| Compound | Symmetry | Functional | Ratio of absorption cross-section to particle volume for a small sphere suspended in water at wavelengths of 400 to 700 nm [μm²/μm³] |
|---|---|---|---|
| Y6ZnCd5 | Cmmm | ML-r2SCAN meta-GGA | 17.3 |
| HoMgGa | P-62m | ML-r2SCAN meta-GGA | 14.7 |